# Predictions of a model fitted to DFT (not simulated directly)

P63/m Ti3Se4(11-20) on P-3c1 Mg4Ta2O9(0001) / ML-r2SCAN+rVV10 with HSE06 band edges (remark: this method failed a lab check) / Schottky barrier height for electrons 3.4 eV